ZnSb2O4 in P4_2/mbc, Fe_Sb center / ML-r2SCAN with HSE06 band edges (remark: further charges may be stable) / transition level above valence band (+1/0) 0.82 eV